Machine-learning estimates, not calculations

Within ML-predicted HSE06, interstitial K next to interstitial O in HfO2 in Pca21 is found to have a binding energy (> 0 is attractive) for neutral pair from neutral constituents of 3.39 eV.